Surrogate-model predictions

## Rh (110) grown on CsH (100)
ML-r²SCAN+rVV10 results
remark: this method failed a lab check: work of separation
work of separation: 1.6 J/m²

## YNiSb (110) grown on ZnTe (110)
ML-r²SCAN+rVV10 results
work of separation: 1.6 J/m²